Estimates for ideal, clean interfaces

With ML-estimated r²SCAN+rVV10, we obtain for Pm-3m RuAl(100) on Pm-3n Mo3Si(100) an ideal work of separation of 6 J m⁻².
Calculations on cubic ZnFe2O4(100) grown on orthorhombic KAuO2(010) with ML-estimated r²SCAN+rVV10 yield an ideal work of separation of 0.8 J m⁻².
With ML-estimated r²SCAN+rVV10, we obtain for cubic YPt2(110) grown on trigonal Ta2N(10-10) an ideal work of separation of 3.5 J m⁻².
With ML-estimated r²SCAN+rVV10, we obtain for cubic Ge(100) grown on rhombohedral Ca2AsI(10-14) an ideal work of separation of 1 J m⁻².
Calculations on tetragonal NbP(001) grown on tetragonal Cu2HgGeS4(001) with ML-estimated r²SCAN+rVV10 (remark: this method failed a lab check: work of separation) yield an ideal work of separation of 2.5 J m⁻².
Calculations on rhombohedral LiPb(10-11) grown on cubic PbTiO3(100) with ML-estimated r²SCAN+rVV10 (remark: this method failed a lab check: work of separation) yield an ideal work of separation of 1.7 J m⁻².
Calculations on tetragonal Ni3P(110) grown on cubic Pt(100) with ML-estimated r²SCAN+rVV10 yield an ideal work of separation of 3.5 J m⁻².
With ML-estimated r²SCAN+rVV10, we obtain for P63/mmc MnSb(10-10) on I4mm Pb2ZrTiO6(100) [perovskite (110)] (remark: this method failed a lab check: work of separation) an ideal work of separation of 1.1 J m⁻².
With ML-estimated r²SCAN+rVV10, we obtain for Pd(111) in contact with Li-terminated LiAlO2(101) (remark: this method failed a lab check: a work of adhesion's change between two substrates) an ideal work of separation of 0.8 J m⁻².
With ML-estimated r²SCAN+rVV10, we obtain for cubic DyH2(111) grown on 4H SiC(0001)A (remark: this method failed a lab check: work of separation) an ideal work of separation of 3.2 J m⁻².
With ML-estimated r²SCAN+rVV10, we obtain for tetragonal FePt(001) grown on hexagonal Os(0001) an ideal work of separation of 5.5 J m⁻².
Calculations on tetragonal Ir3Si(101) grown on orthorhombic ZnSiN2(100) with ML-estimated r²SCAN+rVV10 (remark: this method failed a lab check: work of separation) yield an ideal work of separation of 2.7 J m⁻².